Machine-learning estimates, not calculations

Crystal; Functional; Remark; Result
Cu(111)/MgCO3(10−14) interface; ML-predicted r²SCAN+rVV10; this method failed a lab check: a work of adhesion's change between two substrates; separation work 0.53 J/m^2
Pnma Cr3C2(001) on I-42d ZnGeP2(100); ML-predicted r²SCAN+rVV10; this method failed a lab check: work of separation; ideal work of separation (W_sep) 3.06 J/m^2
V3Sb(110) [Pm-3n]/CsBr(110) [Pm-3m] stack; ML-predicted r²SCAN+rVV10; this method failed a lab check: work of separation; ideal work of separation (W_sep) 0.74 J/m^2
Sn(100) on LiCl(110) (rock salt structure); ML-predicted r²SCAN+rVV10; this method failed a lab check: a work of adhesion's change between two substrates; separation work 0.3 J/m^2
Pm-3m FeNi3(110) on R-3m RbNdSe2(10-11); ML-predicted r²SCAN+rVV10; this method failed a lab check: work of separation; ideal work of separation (W_sep) 1.29 J/m^2
Pm-3m MgPd(110) on Pm-3m LaZn(111); ML-predicted r²SCAN+rVV10; -; ideal work of separation (W_sep) 2.13 J/m^2
Nb(110)/SrSnO3(001) interface; ML-predicted r²SCAN+rVV10; this method failed a lab check: a work of adhesion's change between two substrates; separation work 3.94 J/m^2
HfTe3(001) [P2_1/m]/YPd3(111) [Pm-3m] stack; ML-predicted r²SCAN+rVV10; -; ideal work of separation (W_sep) 1.51 J/m^2